# Properties predicted by machine learning for materials that may not exist

compound & symmetry & case & theory & remark & E(−/0) - E_VBM [eV] \\
\hline
Sc3BSe6 & C2/m & Sc vacancy & ML-HSE06 hybrid DFT & further charges may be stable & 0.42 \\